| compound | theory | remark | predicted Tauc gap [eV] |
|---|---|---|---|
| 79.5SiO$_2$-16.3Al$_2$O$_3$-4.2Ta$_2$O$_5$ glass (mol%) | ML-r2SCAN with HSE06's shift | a learned potential made the glass; this method failed a lab check | 5.79 |
| As$_{39}$Te$_3$Ga$_{58}$ glass | ML-r2SCAN with HSE06's shift | a learned potential made the glass; this method failed a lab check | 0.90 |
| 38.9Al$_2$O$_3$-61.1TiO$_2$ glass (mol%) | ML-r2SCAN with HSE06's shift | a learned potential made the glass; this method failed a lab check | 4.22 |
| Sr$_{0.87}$La$_{0.08}$Si$_{0.05}$O$_{0.5}$N$_{0.393}$ glass | ML-r2SCAN with HSE06's shift | a learned potential made the glass; this method failed a lab check | 2.38 |
| 49.7SiO$_2$-37.3BaO-13K$_2$O glass (mol%) | ML-r2SCAN with HSE06's shift | a learned potential made the glass; this method failed a lab check | 5.46 |
| amorphous B53Sc37Y10 oxide | ML-r2SCAN with HSE06's shift | a learned potential made the glass; this method failed a lab check | 6.07 |
| amorphous La51As49 oxide | ML-r2SCAN with HSE06's shift | a learned potential made the glass; this method failed a lab check | 5.15 |
| Sn$_{31}$W$_{13}$Ge$_{10}$Se$_{46}$ glass | ML-r2SCAN with HSE06's shift | a learned potential made the glass; this method failed a lab check | 0.99 |
| 79.5HfO$_2$-20.5B$_2$O$_3$ glass (mol%) | ML-r2SCAN with HSE06's shift | a learned potential made the glass; this method failed a lab check | 5.73 |
| amorphous Hf61La18Zr11Al10 oxide | ML-r2SCAN with HSE06's shift | a learned potential made the glass; this method failed a lab check | 5.46 |
| 65ZrO$_2$-35SiO$_2$ glass (mol%) | ML-r2SCAN with HSE06's shift | a learned potential made the glass; this method failed a lab check | 5.37 |
| amorphous Hf₀.₈Ta₀.₂O₁.₇₇N₀.₂₂ | ML-r2SCAN with HSE06's shift | a learned potential made the glass; this method failed a lab check | 4.12 |
| As$_{41}$Sb$_{17}$Se$_{42}$ glass | ML-r2SCAN with HSE06's shift | a learned potential made the glass; this method failed a lab check | 1.15 |
| 69.3SiO$_2$-20.3K$_2$O-6.5Na$_2$O-3.9In$_2$O$_3$ glass (mol%) | ML-r2SCAN with HSE06's shift | a learned potential made the glass; this method failed a lab check | 4.90 |
| 37.9Al$_2$O$_3$-30.3SiO$_2$-24.8TiO$_2$-6.9HfO$_2$ glass (mol%) | ML-r2SCAN with HSE06's shift | a learned potential made the glass; this method failed a lab check | 4.44 |
| 83SrO-15.8Al$_2$O$_3$-1.2Ta$_2$O$_5$ glass (mol%) | ML-r2SCAN with HSE06's shift | a learned potential made the glass; this method failed a lab check | 4.43 |
| 78.6Al$_2$O$_3$-21.4TiO$_2$ glass (mol%) | ML-r2SCAN with HSE06's shift | a learned potential made the glass; this method failed a lab check | 4.32 |
| Si$_{0.89}$Al$_{0.11}$O$_{0.481}$N$_{0.976}$ glass | ML-r2SCAN with HSE06's shift | a learned potential made the glass; this method failed a lab check | 4.95 |
| 79.1HfO$_2$-9.6Al$_2$O$_3$-7.9SiO$_2$-3.4Nb$_2$O$_5$ glass (mol%) | ML-r2SCAN with HSE06's shift | a learned potential made the glass; this method failed a lab check | 4.65 |
| Y$_{0.83}$Mg$_{0.1}$Al$_{0.07}$O$_{0.916}$N$_{0.356}$ glass | ML-r2SCAN with HSE06's shift | a learned potential made the glass; this method failed a lab check | 3.37 |
| amorphous Zr23Te27Po50 | ML-r2SCAN with HSE06's shift | a learned potential made the glass; this method failed a lab check | 0.97 |
| 29Nb$_2$O$_5$-32.3TiO$_2$-29.7WO$_3$-9SiO$_2$ glass (mol%) | ML-r2SCAN with HSE06's shift | a learned potential made the glass; this method failed a lab check | 4.08 |
| 93.6SiO$_2$-6.4Ga$_2$O$_3$ glass (mol%) | ML-r2SCAN with HSE06's shift | a learned potential made the glass; this method failed a lab check | 6.11 |
| Si$_{48}$Ge$_6$Se$_{46}$ glass | ML-r2SCAN with HSE06's shift | a learned potential made the glass; this method failed a lab check | 1.74 |